| compound | symmetry | system | method | remark | result |
|---|---|---|---|---|---|
| HfPd₆Al | No. 146 | - | ML-r2SCAN | - | estimated band gap 0.00 eV |
| ZnGeAs₂ | No. 122 | carbon dopant on an arsenic site (CAs) | ML-HSE06 | further charges may be stable | (-/0) acceptor level above the valence band 0.02 eV |